Machine-learned estimates follow: all values approximate what the named method would give, and none is a calculation or measurement. Some random noise has been added.

The pair binding energy that ML-HSE06 assigns to a complex of one Si atom in place of a host O atom and Sb substituting for O at nearest-neighbour separation in ZnO (P63mc) (remark: all defects neutral) is 1.6 eV.
Note that the ML-r2SCAN+rVV10 impurity-modified work of separation for molybdenum disilicide-type MoSi2(001) coated with Pb(111), with 4.9 N atoms per square nanometre at the boundary (remark: this method has passed no lab check, and failed one on pairs that react) is 1.2 J/m².
Note on the H_O substitutional defect and an interstitial Sc atom side by side in θ-Al2O3: neutral binding energy (referenced to the two isolated neutral defects, positive if pairing is favoured) with ML-HSE06 is 1.65 eV.
The ML-r2SCAN number for the segregation energy of substitutional P located at the Ge(111)/NiGe (MnP type) boundary (remark: an idealized interface) is -2.0 eV.
For the minimum segregation energy (interface minus semiconductor interior, at the most favourable site) for Sn on the Si sublattice at the plane of contact between Sr (fcc) and Si(001) (remark: an idealized interface), the ML-r2SCAN value is -0.5 eV.
For Mg on the Si sublattice placed at the Ni3Ge-on-SiGe(001) interface (remark: an idealized interface), the dopant segregation energy at the ML-r2SCAN level of theory is about -1.6 eV.
With exchange and correlation described by ML-r2SCAN, the best-site segregation energy for an extra vanadium atom between lattice sites at the boundary between Ge(001) and a film of amorphous Sc0.9Si0.1O1.55 (remark: an idealized interface; a learned potential made the glass) is -3.2 eV.
At the ML-HSE06 level, the defect binding energy (pair and separate parts all uncharged, positive means bound) for a single S atom replacing O directly beside W occupying one Ge site in quartz-type GeO2 is 1.1 eV.
In ML-r2SCAN, the dopant segregation energy (best interface site relative to the semiconductor interior, negative if the interface is preferred) associated with one Zr atom in an interstitial position at the interface between amorphous SiO1.22N0.52 and Si(001) (remark: an idealized interface; a learned potential made the glass) is -0.10 eV.
Our ML-r2SCAN estimate of the work of separation after relaxation for a film of RuAl(110) on YAlO3(100) (orthorhombic perovskite structure) with S impurities at 1.1e15 cm⁻² at the interface (remark: not checked against measurements) is 0.1 J/m2.
Result for a vacancy decorated with two Sn and one Te on adjacent substitutional sites in silicon (remark: all defects neutral), ML-HSE06 level, total cluster binding energy: 4.57 eV.
